None of the values below was calculated or measured; each is a machine-learned estimate of what the named method would yield. Some random noise has been added.

Property: interface segregation energy; system: the Mo$_{3}$Si/Si(111) interface with a single cobalt interstitial (remark: an idealized interface); estimated r²SCAN value: -1.7 eV.
If you need the minimum segregation energy (interface minus semiconductor interior, at the most favourable site) for sulfur at an interstitial site at the buried interface of LaRh$_{3}$-covered Si(111) (remark: an idealized interface), estimated r²SCAN gives about -2.3 eV.
The estimated r²SCAN number for the segregation energy (minimum dopant energy over interface sites minus its energy within the semiconductor) of the Zn_Si substitutional defect at the interface between HfGe$_{2}$ and Si(110) (remark: an idealized interface) is -1.6 eV.
This section concerns one sodium atom in an interstitial position at the junction of Er and SiGe(100) (remark: an idealized interface), whose minimum segregation energy (interface minus semiconductor interior, at the most favourable site) in estimated r²SCAN is -1.90 eV.
At the estimated r²SCAN level, the segregation energy (energy change on moving the dopant from inside the semiconductor to its most stable interface site) for an interstitial zirconium atom at the interface between Pd$_{2}$Ge and Si(111) (remark: an idealized interface) is -1.8 eV.
The segregation energy (dopant energy at the best interface site minus that inside the semiconductor) for tin at a site normally held by Si at the Pd/Si(100) interface (remark: an idealized interface), according to estimated r²SCAN, is -0.9 eV.
The estimated r²SCAN functional places the best-site segregation energy for substitutional tellurium on the Ge site at the plane of contact between Yb$_{3}$Si$_{5}$ and Ge(100) (remark: an idealized interface) at -2.68 eV.
The segregation energy (energy change on moving the dopant from inside the semiconductor to its most stable interface site) obtained with estimated r²SCAN for the Ru_i defect at the boundary between Si(111) and a film of NbB (remark: an idealized interface) is about -2.0 eV.
